Formula & Symmetry & Functional & Electronic permittivity \\
\hline
Ca$_{6}$Ta$_{2}$W$_{4}$O$_{21}$ & P2$_{1}$/m & ML-r2SCANh & 5.37 \\
NaInO$_{2}$ & P6$_{3}$/mmc & ML-HSE06 & 3.42 \\